ML-r2SCAN predicts that TeNbIr₂Al [I4̄m2] has a dip position in the reflection spectrum of 573 nm.

ML-r2SCAN predicts that Ti₂Fe₃Ca₂ [R3m] has a density ρ of 3.95 g/cm^3.